Estimates, from a fitted model

Table 1. Selected properties of RhBr3. ML-estimated bulk modulus: 26.8 GPa